Estimated by a model fitted to DFT

Crystal  Symmetry  Case  Theory  Migration barrier [eV]
In2O3  Ia-3  N migration by the interstitial mechanism, bixbyite, charge +5  ML-HSE06  1.63
cubic gallium(III) phosphide  F-43m, no. 216  vacancy-mediated C diffusion on the P sublattice, zinc-blende, net charge 0  ML-r2SCAN  2.67
tetragonal hafnium orthosilicate  I4₁/amd, no. 141  vacancy-mediated As diffusion on the O sublattice, zircon-type, singly positive  ML-estimated r2SCAN  2.74
hexagonal silicon carbide  P6₃mc, no. 186  vacancy-mediated Zn diffusion on the Si sublattice, 4H, triply negative  ML-predicted r2SCAN  3.28
cubic aluminum arsenide  F-43m, no. 216  Ta interstitial migration, zinc-blende, singly positive  estimated HSE06  1.88
tetragonal titania  I4₁/amd, no. 141  vacancy-mediated F diffusion on the O sublattice, anatase, singly positive  estimated HSE06  2.38
ZrO2  P21/c  vanadium migration by the interstitial mechanism, monoclinic, charge +3  estimated r2SCAN  2.33
ZnTe  F-43m  Zr migration by the interstitial mechanism, zinc-blende, charge +2  ML-r2SCAN  1.46
cubic calcium fluoride  Fm-3m, no. 225  vacancy-mediated Ge diffusion on the Ca sublattice, fluorite-type, doubly negative  estimated r2SCAN  1.7
cubic indium(III) phosphide  F-43m, no. 216  Nb interstitial migration, zinc-blende, singly positive  surrogate HSE06  1.2
cubic silicon  Fd-3m, no. 227  Zr interstitial migration, diamond-cubic, net charge +4  surrogate HSE06  1.99
orthorhombic yttrium trifluoride  Pnma, no. 62  Ge interstitial migration, orthorhombic, net charge 0  ML-predicted r2SCAN  0.62